Q: What does ML-r²SCAN give for BaPd$_{5}$Si$_{12}$ in C2/m?
A: The ΔH$_{f}$ is -0.3 eV atom⁻¹.

Q: What does ML-r2SCAN+rVV10 give for Ba$_{2}$PtSb$_{3}$ in Fmmm?
A: The ΔH$_{f}$ is -0.9 eV atom⁻¹.

Q: What does ML-r²SCAN give for Mg$_{2}$Al$_{2}$Sn in C2/c?
A: The ΔH$_{f}$ is 0.0 eV atom⁻¹.

Task: estimate the ML-r2SCAN+rVV10 result for NaCu$_{2}$Se$_{4}$ in P2/m.
Answer: ΔH$_{f}$ -0.4 eV atom⁻¹

Task: estimate the ML-r²SCAN result for La$_{3}$Sc$_{5}$BiSe$_{7}$ in R3m.
Answer: ΔH$_{f}$ -1.8 eV atom⁻¹

Q: What does ML-r²SCAN give for TiRuSi in P-62m?
A: The ΔH$_{f}$ is -0.9 eV atom⁻¹.

Task: estimate the ML-r²SCAN result for LaIrPtP$_{2}$ in P4/nmm.
Answer: ΔH$_{f}$ -1.2 eV atom⁻¹

Task: estimate the ML-r²SCAN result for Ca$_{3}$La$_{11}$Y$_{3}$MgRu$_{3}$ in Cmm2.
Answer: ΔH$_{f}$ -0.1 eV atom⁻¹

Task: estimate the ML-r2SCAN+rVV10 result for Tl2Ag2ZrSe2S2 in C2.
Answer: ΔH$_{f}$ -0.8 eV atom⁻¹

Task: estimate the ML-r²SCAN result for BaSc$_{4}$InON$_{2}$ in Cmcm.
Answer: ΔH$_{f}$ -1.7 eV atom⁻¹

Task: estimate the ML-r2SCAN+U+rVV10 result for Ba$_{8}$Mn$_{8}$O$_{23}$ in Cm.
Answer: ΔH$_{f}$ -2.6 eV atom⁻¹

Task: estimate the ML-r²SCAN result for SrMgTaN3 in Cmcm.
Answer: ΔH$_{f}$ -1.3 eV atom⁻¹

Q: What does ML-r²SCAN give for CuCr4Se8 in F-43m?
A: The ΔH$_{f}$ is -0.7 eV atom⁻¹.

Task: estimate the ML-r²SCAN result for Th2Pd6Be in Fm-3m.
Answer: ΔH$_{f}$ -0.8 eV atom⁻¹

Task: estimate the ML-r²SCAN result for Cu$_{2}$GeO$_{4}$ in I4$_{1}$/a.
Answer: ΔH$_{f}$ -1.1 eV atom⁻¹

Task: estimate the ML-r²SCAN result for Mn4Al3Si in P4/mmm.
Answer: ΔH$_{f}$ -0.3 eV atom⁻¹

Task: estimate the ML-r²SCAN result for FePdTe2 in Pc.
Answer: ΔH$_{f}$ -0.2 eV atom⁻¹

Task: estimate the ML-r2SCAN+rVV10 result for Na$_{2}$PuSbTe$_{4}$ in P2/m.
Answer: ΔH$_{f}$ -1.0 eV atom⁻¹

Q: What does ML-r²SCAN give for Si$_{2}$WCo in P4/mmm?
A: The ΔH$_{f}$ is -0.2 eV atom⁻¹.

Task: estimate the ML-r²SCAN result for Pt2Pd3CuGa4 in P-4m2.
Answer: ΔH$_{f}$ -0.6 eV atom⁻¹

Q: What does ML-r2SCAN+rVV10 give for RaGe2Te3Se2 in Fd-3m?
A: The ΔH$_{f}$ is -0.7 eV atom⁻¹.

Q: What does ML-r²SCAN give for WCoSi in Pnma?
A: The ΔH$_{f}$ is -0.3 eV atom⁻¹.

Task: estimate the ML-r²SCAN result for Pd$_{4}$Pt$_{3}$ in R-3.
Answer: ΔH$_{f}$ 0.0 eV atom⁻¹

Q: What does ML-r2SCAN+rVV10 give for FrNdMgTe$_{3}$ in Cmcm?
A: The ΔH$_{f}$ is -1.4 eV atom⁻¹.

Task: estimate the ML-B3LYP result for Zn$_{2}$CdTeSe$_{2}$ in Cmc2$_{1}$.
Answer: ΔH$_{f}$ -0.8 eV atom⁻¹

Q: What does ML-r²SCAN give for Sr$_{6}$Ga$_{3}$Pd$_{2}$Pt$_{4}$ in Fdd2?
A: The ΔH$_{f}$ is -0.8 eV atom⁻¹.

Q: What does ML-r²SCAN give for Zr$_{2}$TiN$_{4}$ in R-3m?
A: The ΔH$_{f}$ is -1.7 eV atom⁻¹.

Q: What does ML-r2SCAN+U give for CsMgMoF$_{6}$ in P-4?
A: The ΔH$_{f}$ is -3.2 eV atom⁻¹.

Q: What does ML-r2SCAN+U give for KNaFe$_{2}$Cl$_{8}$ in C2/m?
A: The ΔH$_{f}$ is -1.4 eV atom⁻¹.

Q: What does ML-r²SCAN give for RbCoUS$_{3}$ in Cmcm?
A: The ΔH$_{f}$ is -1.4 eV atom⁻¹.

Q: What does ML-r²SCAN give for Sb22RuC6 in Fm-3m?
A: The ΔH$_{f}$ is 0.2 eV atom⁻¹.

Task: estimate the ML-r²SCAN result for Pd$_{2}$Ga$_{6}$Sn in R3.
Answer: ΔH$_{f}$ -0.2 eV atom⁻¹